{"compound": "AsS3Si", "space_group": "R-3", "system": "As–S exchange defect, charge: 0", "method": "ML-r²SCAN+rVV10", "energy required to interchange two atoms on nearby lattice sites [eV]": 2.1}
{"compound": "LuMo12TlW3", "space_group": "Pmma", "system": "Tl–Lu exchange defect, charge: 0", "method": "ML-r²SCAN", "energy required to interchange two atoms on nearby lattice sites [eV]": 0.8}
{"compound": "B7AlSb8", "space_group": "F-43m", "system": "Al and B on each other's sites, charge: 0", "method": "ML-r²SCAN+rVV10", "energy required to interchange two atoms on nearby lattice sites [eV]": 0.8}
{"compound": "In4N4SnSr4Y7", "space_group": "F-43m", "system": "Sn–Sr exchange defect, charge: 0", "method": "ML-r²SCAN", "energy required to interchange two atoms on nearby lattice sites [eV]": 3.7}
{"compound": "Fe2WO6", "space_group": "Pnnm", "system": "W and Fe on each other's sites, charge: 0", "method": "ML-r²SCAN+U", "energy required to interchange two atoms on nearby lattice sites [eV]": 1.5}
{"compound": "ZnSnP2", "space_group": "I-42d", "system": "Zn and Sn on each other's sites, charge: 0", "method": "ML-r²SCAN+rVV10", "energy required to interchange two atoms on nearby lattice sites [eV]": 0.8}
{"compound": "Co6HfPtS4", "space_group": "Cmcm", "system": "Co–S exchange defect, charge: 0", "method": "ML-r²SCAN", "energy required to interchange two atoms on nearby lattice sites [eV]": 3.3}
{"compound": "LaPtSn", "space_group": "Pnma", "system": "Pt–Sn exchange defect, charge: 0", "method": "ML-r²SCAN", "energy required to interchange two atoms on nearby lattice sites [eV]": 1.5}